Machine-learning estimates, not calculations

monoclinic ZrO2 (P21/c), Nb on Zr's site next to Ta on Zr's site by ML-estimated HSE06 => binding energy (Fermi level at the conduction band's bottom) 0.09 eV
alpha-GaN, F_N-Cu_i complex by estimated HSE06 => binding energy at E_F = the conduction band's bottom 1.23 eV
wurtzite AlN, Si in place of one Al atom next to Ta substituting for Al by estimated HSE06 => complex binding energy for total charge -2 1.49 eV
monoclinic HfO2 (P21/c), extra C atom between lattice sites as a nearest neighbour of the Ba-on-Hf substitution by surrogate HSE06 => charge-conserving binding energy for Ba_Hf(-2) + C_i(0) → Ba_Hf–C_i(-2) 0.93 eV
2H-WSe2, Be_W substitution paired with an extra, interstitial copper atom by ML-HSE06 (remark: shallow levels aren't counted) => -1/-2 level below the conduction band minimum 0.72 eV
zinc-blende SiGe, Ga substituting for Si paired with the C_Ge substitutional defect at nearest-neighbour distance, an ordered alloy by estimated HSE06 => binding energy (positive if they attract) (C_Ge(0) + Ga_Si(-1) → C_Ge–Ga_Si(-1)) 0.35 eV
diamond-cubic Ge (Fd-3m), Te-on-Ge substitution directly beside interstitial K by ML-HSE06 => binding energy when E_F lies at the valence band's top -0.5 eV
β-Si3N4, He interstitial in the +2 charge state by ML-estimated r2SCAN => migration barrier 0.29 eV
alpha-Al2O3 (R-3c), interstitial Cl atom immediately neighbouring one Mn atom in an interstitial position by surrogate HSE06 => fixed-charge binding energy for Cl_i(+1) + Mn_i(+2) → Cl_i–Mn_i(+3) -0.14 eV
wurtzite ZnO, Al occupying one Zn site directly beside one Cl atom in an interstitial position by surrogate HSE06 => charge-neutral pair binding energy -0.62 eV
Hf0.5Zr0.5O2 in hafnia's polar orthorhombic form, with Hf and Zr in alternate (001) planes, nearest-neighbor pair of an O_i interstitial and a P_Zr substitution by ML-predicted HSE06 => equilibrium binding energy at the host's own trapped hole's level 0.43 eV
3C-SiC (F-43m), Be atom occupying a Si site paired with an O_Si substitution by surrogate HSE06 => energy lowering upon pairing, Be_Si(-2) + O_Si(0) → Be_Si–O_Si(-2) 0.55 eV
2H-WS2 (P63/mmc), Ge on W's site next to Sb on W's site by ML-HSE06 => binding energy (positive if they attract) (Ge_W(-1) + Sb_W(-1) → Ge_W–Sb_W(-2)) -0.46 eV
cubic BN, Re-on-B substitution as a nearest neighbour of a vacant N site by ML-HSE06 (remark: shallow levels aren't counted) => -1/-2 thermodynamic level (from VBM) 5.5 eV
hafnon, HfSiO4, C on interstitial sites [+2] by surrogate r2SCAN => diffusion barrier 1.73 eV
cubic diamond (C), Te occupying one C site adjacent to one Si atom in place of a host C atom by ML-estimated HSE06 => binding energy (positive if they attract) (Fermi level at the valence band's top) -1.25 eV
cubic GaP, complex of Nb substituting for Ga and a Mn atom at an interstitial site by ML-estimated HSE06 => binding energy (positive if they attract) (Nb_Ga(-1) + Mn_i(0) → Nb_Ga–Mn_i(-1)) 0.89 eV
sinoite (Si2N2O), Cl in place of one O atom next to substitutional Sc on the Si sublattice by ML-estimated HSE06 => association energy for Cl_O(-1) + Sc_Si(-1) → Cl_O–Sc_Si(-2) -0.18 eV
rhombohedral LaAlO3, Re on La's site next to a vacancy of Al by estimated HSE06 => binding energy (attraction positive) for Re_La(+4) + v_Al(0) → Re_La–v_Al(+4) 0.43 eV
diamond cubic Si (Fd3̄m), vanadium at an interstitial site paired with manganese at an interstitial site by ML-estimated HSE06 => binding energy (positive if they attract) (Mn_i(+1) + vanadium_i(+1) → Mn_i–vanadium_i(+2)) 0.64 eV
rutile TiO2, substitutional K on the Ti sublattice next to a P atom occupying an O site by ML-estimated HSE06 (remark: shallow levels aren't counted) => 0/-2 ionization level above the VBM 2.36 eV
YOF (R-3m), Be_i, q = +2, rhombohedral by ML-predicted r2SCAN => long-range migration barrier 0.94 eV
fluorite CaF2, F interstitial and substitutional Si on the F site side by side by ML-predicted HSE06 => energy gain upon Si_F(-2) + F_i(-1) → Si_F–F_i(-3) -0.2 eV
quartz (SiO2) (P3221), interstitial Cu next to a Si_i interstitial by ML-predicted HSE06 => binding energy for Cu_i(+1) + Si_i(-1) → Cu_i–Si_i(0) 2.81 eV